Neural-network predictions for real and hypothetical materials.

Task: estimate the ML-DFT (r2SCAN) result for amorphous Sb52Th28Sr20 oxide (remark: a learned potential made the glass).
Answer: per-atom formation energy -2.48 eV/atom